Predictions of a model fitted to DFT for possibly hypothetical materials.

Q: What does ML-r²SCAN with HSE06's shift give for amorphous Hf0.5Fe0.27N0.23 (mass density 2.066 g cm⁻³) (remark: a learned potential made the glass; this method failed a lab check)?
A: The refractive index at 633 nm is 2.423.

Task: estimate the ML-r²SCAN+rVV10 result for BaO-terminated BaZrO3 (001) covered by V (110) (remark: this method failed a lab check).
Answer: contact angle (CA) 127 °

Task: estimate the ML-r2SCAN meta-GGA result for Sc4Mn4SeS7 (space group I4mm).
Answer: magnitude of the spin polarisation P at the Fermi energy 0.3 %

Task: estimate the ML-r2SCAN meta-GGA result for BaCaInGaS6 (space group I-4).
Answer: energy-harvesting figure of merit FOM_max 1.98 GPa

Q: What does ML-r2SCAN meta-GGA give for CaBi2PtO6 (space group P2/c) (for T = 300 K)?
A: The Γ_4ph as a percentage of Γ_total for heat-carrying phonons is 10.0.

Q: What does ML-r2SCAN meta-GGA give for Cu8Pd2Au (space group C2/m)?
A: The ρ0λ along the best axis is 9.2 ×10⁻¹⁶ Ω m².

Q: What does ML-r2SCAN meta-GGA give for Ba6TaCu8Mo2Au2 (space group R3m)?
A: The interband contribution to ε2 at 0.5 eV is 46.

Task: estimate the ML-r2SCAN meta-GGA result for AgCdInSiP2S2 (space group P-421m).
Answer: average phonon frequency 218 cm-1

Task: estimate the ML-r²SCAN shifted to the HSE06 gap + SOC result for RbBiFeCl6 (space group P312).
Answer: refractive index at 589 nm 1.87

Q: What does ML-r2SCAN meta-GGA give for Dy3F2Bi (space group P4/mmm)?
A: The CIE L* is 67.9.

Task: estimate the ML-r2SCAN meta-GGA result for Hf2NiAs (space group Amm2).
Answer: λ at the reflectance dip 530 nm

Task: estimate the ML-r²SCAN shifted to the HSE06 gap result for Na3Ca2LaSe6 (space group C2/m).
Answer: long-wavelength index of refraction 2.31